Formula  Symmetry  Theory  Predicted band gap [eV]
orthorhombic Na9MgSnP5  P21212, #18  ML-DFT-HSE06  1.45